These calculated values have been blurred a little, so none is exact.

The approximate r2SCAN+rVV10 with HSE06 band edges result for the electron barrier from the lower sheet into the upper of MoSSe/PdSe2 bilayer is -0.35 eV.
For HfSe3 on BiITe, the electron barrier from the lower sheet into the upper at the approximate r2SCAN+rVV10 with HSE06 band edges level of theory is 0.02 eV.
The short answer is that the approximate DFT-r2SCAN migration barrier (in all three dimensions) for antimony diffusing interstitially in scandium oxide (Sc2O3) (Ia-3, cubic, bixbyite, q=+1) is 2.79 eV.
In the approximate DFT-HSE06 description of a substitutional carbon atom next to an interstitial chlorine atom in diamond cubic silicon (remark: the host may rearrange around C_Si–Cl_i(0)), the transition level below conduction band (0/-1) is -0.3 eV.
Note that the approximate DFT-r2SCAN migration barrier (along [0 0 1]) for oxygen-vacancy-assisted migration of oxygen-site sulfur in hafnium oxide (HfO2) (Pca2_1, orthorhombic, polar orthorhombic, q=+2) is 1.69 eV.
Note that the approximate DFT-r2SCAN migration barrier (in all three dimensions) for oxygen diffusing interstitially in aluminum arsenide (AlAs) (F-43m, cubic, zinc-blende, q=0) (remark: The program warned of excitonic_instability at the lowest form or on the highest hop, so an electronic state may not be the lowest) is 1.3 eV.
We report the approximate HSE06 + spin-orbit coupling segregation energy from the bulk for the C-doped a-Ti0.50(Si,Ge)0.50/Si0.5Ge0.5 contact (sample 1, dopant on Ge site 3 in plane 3, with 2 Ge and 2 Si neighbors) as about 0.03 eV.
In approximate DFT-HSE06, the binding energy (positive if they attract) (Fermi level at the conduction band's bottom) associated with fluorine incorporated on the oxygen sublattice next to zirconium incorporated on the scandium sublattice in C-type scandium oxide is 0.45 eV.
The electron barrier from the lower sheet into the upper that approximate r2SCAN+rVV10 with HSE06 band edges assigns to PbO on Ca(OH)2 is -0.57 eV.
As for Ni2Si on Si(110), with segregated In (remark: this method failed its lab check), the hole barrier with approximate r2SCAN with HSE06 band edges comes out at about 0.77 eV.
According to approximate DFT-r2SCAN, the energy relative to the main interface site (in place of Ge, in the second atomic layer of Si0.5Ge0.5) for a substitutional Te impurity (Ge or Si site) at the Si0.5Ge0.5-on-Si(110) interface (at a coverage of 1.19 × 10¹⁴ atoms cm⁻²) (remark: the alloy is an ordered stand-in) equals 0.0 eV.
Entry for lanthanum incorporated on the hafnium sublattice next to a missing oxygen atom in HZO (HfZrO4) (Pc, monoclinic, ordered alloy): approximate DFT-HSE06 binding energy (positive if they attract) (between neutral defects) = about 4.07 eV.
The hole barrier from the lower sheet into the upper obtained with approximate r2SCAN+rVV10 with HSE06 band edges for Ca(OH)2/Bi2Te2S bilayer (remark: this method failed a lab check: barrier for holes) is 0.6 eV.
Question: For gallium-vacancy-assisted migration of gallium-site silicon in gallium arsenide (GaAs) (F-43m, cubic, zinc-blende, q=-2), what is the top of the highest hop in which the guest moves in approximate DFT-r2SCAN? Answer: about 2.54 eV.
Result for In0.375Al0.625As/InAs0.375P0.625 on InP(001), approximate HSE06 + spin-orbit coupling level, hole barrier from the first layer into the second: about -0.1 eV.
